Machine-learning estimates (not calculations)

compound; symmetry; theory; formation energy from the elements [eV atom⁻¹]
SrIr2Sb2; P4/nmm; ML-r²SCAN; -0.58
MgBiO2Cl; C2/m, #12; ML-r²SCAN; -2.00